formula & symmetry & system & theory & remark & result \\
\hline
Th2InSb & Fm-3m & - & ML-r2SCAN+rVV10 & - & plasma energy ħω_p 3.24 eV \\
Pm-3m KMnF3(110) on P21/c Sr2B2O5(101), fit 3 & - & - & ML-r2SCAN+rVV10 with HSE06 band edges & - & valence band lineup (KMnF$_3$ measured from Sr$_2$B$_2$O$_5$) 0.49 eV \\
InGaAs (87.5% In)/In$_{0.5}$Ga$_{0.5}$As$_{0.3125}$Sb$_{0.6875}$ heterojunction grown on GaSb(001) & - & - & ML-HSE06 + spin-orbit coupling & this method failed a lab check & conduction band lineup (In$_{0.5}$Ga$_{0.5}$As$_{0.3125}$Sb$_{0.6875}$ measured from In$_{0.875}$Ga$_{0.125}$As) 0.49 eV \\
hexagonal Ca$_3$Rh$_2$Au$_3$ & P$\bar{6}$2m & - & ML-DFT-r2SCAN & - & formation energy -0.57 eV atom⁻¹ \\
rhombohedral Hf$_3$Ru$_4$In & R$\bar{3}$m & V$_{Hf}^{×}$, under hafnium-rich conditions & ML-DFT-r2SCAN & - & formation energy E$_f$ 4.81 eV \\
CuAu(101) coating on ThO$_2$(111) & - & - & ML-r2SCAN+rVV10 with HSE06 band edges & - & Schottky barrier height for electrons 2.87 eV \\
B2 Cu3 Dy1 & P6/mmm & (112̄1) surface & an ML model of the study of adsorption in HSE06 (starting from r2SCAN's structures) & - & S adsorption energy (HSE06) -2.67 eV \\
NbAu$_2$(10$\bar{1}$0)/MgSb$_2$O$_6$(101) & - & - & ML-r2SCAN+rVV10 & this method failed a lab check & work of separation per unit area 3.76 J m⁻² \\
(130) orthorhombic EuDy$_2$Ta$_2$WN$_6$ surface & Cmcm & - & ML-DFT-r2SCAN & - & surface energy 1.84 J m⁻² \\
ScAu/AlP(110) stack & - & - & ML-DFT-r2SCAN & - & areal energy density of the interface 0.20 J m⁻² \\
ZrVSi/GaN(10$\bar{1}$0) stack & - & - & ML-r2SCAN with HSE06 band edges & this method failed a lab check & Schottky barrier height for electrons 0.85 eV \\
Tl(0001) coating on ZnAl$_2$O$_4$(001) & - & - & ML-r2SCAN+rVV10 & this method failed a lab check & interface separation energy 0.49 J m⁻² \\
monoclinic Ag$_4$I$_6$F & C2 & - & ML-r2SCAN+rVV10 & - & plasma energy ħω_p 1.93 eV \\
orthorhombic Cu$_2$CdGeS$_4$ & Pmn2$_1$ & In$_{Cd}$, under the most favorable growth conditions for the defect & ML-r2SCAN with HSE06 band edges & further charges may be stable & defect formation energy E^f for a mid-gap Fermi level 0.44 eV \\
(010) monoclinic CdMg$_2$Se$_3$ surface & Cc & from the bulk band edges & ML-r2SCAN+rVV10 & - & valence band maximum below the vacuum level 6.46 eV \\
amorphous La47Si42Al11 oxynitride with 17% N & - & - & an ML model of a learned potential & - & ρ 4.68 g/cm3 \\
F-43m SiC(100) on Pnma CaH2(001) & - & - & ML-r2SCAN+rVV10 with HSE06 band edges & - & valence band lineup (SiC measured from CaH$_2$) 1.40 eV \\
Mg & Fm-3m & dilute Se solute & ML-DFT-r2SCAN & - & heat of solution with respect to the pure elemental solute -0.84 eV \\
(101) orthorhombic antiperovskite Ba$_3$GeO surface & - & from the bulk band edges & ML-DFT-HSE06 & - & valence band maximum below the vacuum level 2.14 eV \\
rhombohedral CuMoO$_2$ & R$\bar{3}$m & - & ML-DFT-HSE06 & - & optical permittivity ε$_{opt}$ 6.74 \\
Se-Ge-Te-Si glass (30 at.% Ge, 17 at.% Te and 10 at.% Si, balance Se) & - & - & ML-r2SCAN+D3 & a learned potential made the glass & formation energy per atom -0.15 eV atom⁻¹ \\
monoclinic KC$_2$N$_2$I & C2/m & - & ML-r2SCAN+rVV10 & - & formation energy -0.21 eV atom⁻¹ \\
Te-Ge-Sb-Se glass (32 at.% Ge, 20 at.% Sb and 10 at.% Se, balance Te) & - & - & ML-r2SCAN+rVV10 & a learned potential made the glass & ρ 5.55 g/cm3 \\
Nb(100)/rhombohedral Ga$_2$O$_3$(10$\bar{1}$1) & - & - & ML-r2SCAN+rVV10 & this method failed a lab check & work of separation per unit area 3.04 J m⁻² \\